Approximate values from a learned model for possibly hypothetical materials:

According to ML-r2SCAN+rVV10, Bi12GeO20(100) (I23) on a ScTaO4(010) (P2/c) substrate (remark: this method failed a lab check) has a work of separation of 1.03 J/m². According to ML-r2SCAN+rVV10, CaS(100) (Fm-3m) on a Cu2SiSe3(010) (Cc) substrate (remark: this method failed a lab check) has a work of separation of 0.53 J/m². According to ML-r2SCAN+rVV10, Ca3SiO(110) (Pnma) on a BeSe(110) (F-43m) substrate (remark: this method failed a lab check) has a work of separation of 0.87 J/m². According to ML-r2SCAN+rVV10, Gd3NbO7(010) (Cmcm) on an AlAs(110) (F-43m) substrate (remark: this method failed a lab check) has a work of separation of 1.23 J/m². At the ML-r2SCAN+rVV10 level, LuRh2(110) (Fd-3m) on a SrZnO2(101) (Pnma) substrate (remark: this method failed a lab check) shows a work of separation of 2.17 J/m². According to ML-r2SCAN+rVV10, P-1 HfZrO4(101) [baddeleyite (-101)] on F-43m ZnS(110) (remark: this method failed a lab check) has a work of separation of 0.93 J/m². At the ML-r2SCAN+rVV10 level, SiO2(110) (I-42d) on a La4O4Se3(100) (Amm2) substrate (remark: this method failed a lab check) shows a work of separation of 1.71 J/m². According to ML-r2SCAN+rVV10, CsBr(110) (Pm-3m) on a BaHfN2(001) (P4/nmm) substrate (remark: this method failed a lab check) has a work of separation of 0.32 J/m². According to ML-r2SCAN+rVV10, Li(110) (Im-3m) on an AgGaS2(101) (I-42d) substrate (remark: this method failed a lab check) has a work of separation of 1.80 J/m². According to ML-r2SCAN+rVV10, Sn(101) (I4_1/amd) on an AuSn(10-10) (P6_3/mmc) substrate, lattice match 2 (remark: this method failed a lab check) has a work of separation of 1.18 J/m². According to ML-r2SCAN+rVV10, BaAgP(10-10) (P6_3/mmc) on a FeP2(101) (Pnnm) substrate (remark: this method failed a lab check) has a work of separation of 1.43 J/m². According to ML-r2SCAN+rVV10, Ca3PN(110) (Pm-3m) on a TiS3(001) (P2_1/m) substrate, lattice match 2 (remark: this method failed a lab check) has a work of separation of 0.96 J/m². At the ML-r2SCAN+rVV10 level, Cmcm CaSO4(010) on F-43m InP(111)B (remark: this method failed a lab check) shows a work of separation of 0.42 J/m². According to ML-r2SCAN+rVV10, Bi2Ti4O11(100) (C2/c) on a HfO2(001) (Pbca) substrate, lattice match 3 (remark: this method failed a lab check) has a work of separation of 1.14 J/m². At the ML-r2SCAN+rVV10 level, C2221 Y3TaO7(110) on F-43m TiNiSn(110) (remark: this method failed a lab check) shows a work of separation of 1.96 J/m². At the ML-r2SCAN+rVV10 level, TiGa3(001) (I4/mmm) on an AlF3(01-12) (R-3c) substrate (remark: this method failed a lab check) shows a work of separation of 0.53 J/m². According to ML-r2SCAN+rVV10, TiC(100) (Fm-3m) on an Er2O2Se(01-11) (P-3m1) substrate (remark: this method failed a lab check) has a work of separation of 1.04 J/m². According to ML-r2SCAN+rVV10, Pm-3m BaSnO3(100) on 4H SiC(0001)A (remark: this method failed a lab check) has a work of separation of 3.76 J/m². At the ML-r2SCAN+rVV10 level, PtSb(10-10) (P6_3/mmc) on an AgBr(111) (Fm-3m) substrate (remark: this method failed a lab check) shows a work of separation of 0.75 J/m². At the ML-r2SCAN+rVV10 level, R-3m KNdS2(10-14) on Cmcm Ta3N5(001) (remark: this method failed a lab check) shows a work of separation of 1.11 J/m². According to ML-r2SCAN+rVV10, ZrTe5(010) (Cmcm) on an AlF3(11-20) (R-3c) substrate, lattice match 3 (remark: this method failed a lab check) has a work of separation of 0.16 J/m². At the ML-r2SCAN+rVV10 level, W5Si3(110) (I4/mcm) on a Bi2Te2Se(0001) (R-3m) substrate (remark: this method failed a lab check) shows a work of separation of 1.45 J/m². According to ML-r2SCAN+rVV10, YPtSb(110) (F-43m) on a Gd2O3(110) (Ia-3) substrate (remark: this method failed a lab check) has a work of separation of 1.25 J/m². According to ML-r2SCAN+rVV10, WB2(0001) (P6_3/mmc) on an YAg(110) (Pm-3m) substrate (remark: this method failed a lab check) has a work of separation of 3.57 J/m². At the ML-r2SCAN+rVV10 level, P-4m2 InGaAs2(112) [zincblende (110)] on F-43m CdS(110) (remark: this method failed a lab check) shows a work of separation of 1.35 J/m². According to ML-r2SCAN+rVV10, I4/mmm In(001) on Pm-3m TiIr3(100) (remark: this method failed a lab check) has a work of separation of 3.67 J/m². At the ML-r2SCAN+rVV10 level, R-3m Ca2PI(10-14) on P41212 SiO2(100) (remark: this method failed a lab check) shows a work of separation of 1.93 J/m². According to ML-r2SCAN+rVV10, 6H SiC(10-10) on Fddd TiGe2(111) (remark: this method failed a lab check) has a work of separation of 2.89 J/m². At the ML-r2SCAN+rVV10 level, BN(0001) (P6_3/mmc) on a SrSb2O6(10-12) (P-31m) substrate (remark: this method failed a lab check) shows a work of separation of 0.38 J/m². At the ML-r2SCAN+rVV10 level, Fd-3m ZnGa2O4(110) on F-43m SiGe(110) (remark: this method failed a lab check) shows a work of separation of 1.95 J/m². At the ML-r2SCAN+rVV10 level, Sr3SiO5(101) (P4/ncc) on a Ru(10-10) (P6_3/mmc) substrate (remark: this method failed a lab check) shows a work of separation of 1.82 J/m². At the ML-r2SCAN+rVV10 level, V(100) (Im-3m) on a Ge(100) (Fd-3m) substrate, lattice match 2 (remark: this method failed a lab check) shows a work of separation of 3.48 J/m².